C₆F₁₂CaO₁₄P₂ [No. 2]
functional: ML-r²SCAN and r²SCAN+rVV10
highest polar longitudinal optical phonon frequency: 1548 1/cm